Machine-learning estimates, not calculations

Task: estimate the surrogate r2SCAN+rVV10 result for rock salt-structured LiCl (001) with an Ag (001) overlayer (remark: this method failed a lab check: a work of adhesion's change between two substrates).
Answer: work of interfacial separation per unit area 0.4 J/m²

Q: What does surrogate r2SCAN+rVV10 give for cubic ZnS (110) covered by ZnSiN2 (010)?
A: The interface separation energy is 1 J/m².

Q: What does surrogate r2SCAN+rVV10 give for TiRu (111) covered by fcc Co (111)?
A: The interface separation energy is 4.1 J/m².

Q: What does surrogate r2SCAN+rVV10 give for Ta2C (10-10) covered by Ta5N6 (0001)?
A: The interface separation energy is 4.5 J/m².

Task: estimate the surrogate r2SCAN+rVV10 result for Zr2InN (0001) covered by ScSb (100).
Answer: interface separation energy 2.8 J/m²

Q: What does surrogate r2SCAN+rVV10 give for MoSi-terminated A15-structured Mo3Si (001) with a TiAl (101) overlayer (remark: this method has passed no lab check, and failed one on pairs that react)?
A: The work of interfacial separation per unit area is 3.8 J/m².

Task: estimate the surrogate r2SCAN+rVV10 result for NbSb2 (10-1) covered by Pd2Si (11-21).
Answer: interface separation energy 1.6 J/m²

Q: What does surrogate r2SCAN+rVV10 give for Cs2PtC2 (10-10) covered by Au (111) (remark: this method failed a lab check: work of separation)?
A: The interface separation energy is 0.6 J/m².

Task: estimate the surrogate r2SCAN+rVV10 result for Bi2GeO5 (100) covered by CuMnAs (001) (remark: this method failed a lab check: work of separation).
Answer: interface separation energy 1.6 J/m²

Task: estimate the surrogate r2SCAN+rVV10 result for Fm-3m Cu(100) on Pnma Li3PO4(100) (remark: this method failed a lab check: work of separation).
Answer: interface separation energy 0.6 J/m²

Q: What does surrogate r2SCAN+rVV10 give for KLuS2 (10-14) covered by LaRh (010) (remark: this method failed a lab check: work of separation)?
A: The interface separation energy is 1.1 J/m².

Task: estimate the surrogate r2SCAN+rVV10 result for ThRh3 (110) covered by Pt2B (10-10).
Answer: interface separation energy 4.2 J/m²

Q: What does surrogate r2SCAN+rVV10 give for RuAl (100) covered by Ni3C (11-23)?
A: The interface separation energy is 4.8 J/m².

Q: What does surrogate r2SCAN+rVV10 give for NdGaO3 (110) covered by Ta2N (10-10) (remark: this method failed a lab check: work of separation)?
A: The interface separation energy is 2.5 J/m².

Q: What does surrogate r2SCAN+rVV10 give for Tb2O2Te (101) covered by Nb5Ge3 (211) (remark: this method failed a lab check: work of separation)?
A: The interface separation energy is 1.7 J/m².

Q: What does surrogate r2SCAN+rVV10 give for trigonal La2O3 (01-11) covered by SrIn2P2 (0001)?
A: The interface separation energy is 1.3 J/m².

Task: estimate the surrogate r2SCAN+rVV10 result for MnIr (110) covered by SrNb4O6 (001).
Answer: interface separation energy 1.9 J/m²

Q: What does surrogate r2SCAN+rVV10 give for rhombohedral MoS2 (0001) covered by ScVO4 (101)?
A: The interface separation energy is 0.4 J/m².

Task: estimate the surrogate r2SCAN+rVV10 result for SiO2 (101) (P41212) covered by Ta2Si (112) (remark: this method failed a lab check: work of separation).
Answer: interface separation energy 2.9 J/m²

Task: estimate the surrogate r2SCAN+rVV10 result for Ba2ZnBi2 (010) covered by MoSi2 (001) (remark: this method failed a lab check: work of separation).
Answer: interface separation energy 1.1 J/m²

Task: estimate the surrogate r2SCAN+rVV10 result for BeO2H2 (101) covered by CuAl2 (110) (remark: this method failed a lab check: work of separation).
Answer: interface separation energy 1 J/m²

Task: estimate the surrogate r2SCAN+rVV10 result for Fm-3m Rh(111) on P42/mnm Bi2MgO6(100) (remark: this method failed a lab check: work of separation).
Answer: interface separation energy 3.2 J/m²

Q: What does surrogate r2SCAN+rVV10 give for Cu (111) covered by Cs (110)?
A: The interface separation energy is 1 J/m².

Q: What does surrogate r2SCAN+rVV10 give for ZnFe2O4 (100) covered by Ir (100) (remark: this method failed a lab check: work of separation)?
A: The interface separation energy is 2.7 J/m².

Q: What does surrogate r2SCAN+rVV10 give for R-3m Sb(0001) on P63/mmc CuS(0001)?
A: The interface separation energy is 0.7 J/m².

Task: estimate the surrogate r2SCAN+rVV10 result for Li (110) covered by ScB2 (0001).
Answer: interface separation energy 4.1 J/m²

Task: estimate the surrogate r2SCAN+rVV10 result for WN (0001) covered by monoclinic MoO2 (10-1).
Answer: interface separation energy 4.2 J/m²

Task: estimate the surrogate r2SCAN+rVV10 result for GaAs (111)A covered by AlTi4N3 (0001) (remark: this method failed a lab check: work of separation).
Answer: interface separation energy 3 J/m²

Q: What does surrogate r2SCAN+rVV10 give for cubic GeTe (100) covered by cubic C (111)?
A: The interface separation energy is 3 J/m².

Task: estimate the surrogate r2SCAN+rVV10 result for PrMg (100) covered by BaNb4O6 (001).
Answer: interface separation energy 2.4 J/m²

Task: estimate the surrogate r2SCAN+rVV10 result for Cmcm HfGe2(001) on Cmcm NiB(110).
Answer: interface separation energy 2.9 J/m²

Q: What does surrogate r2SCAN+rVV10 give for GaGeTe (0001) covered by PtSi (101) (remark: this method failed a lab check: work of separation)?
A: The interface separation energy is 0.6 J/m².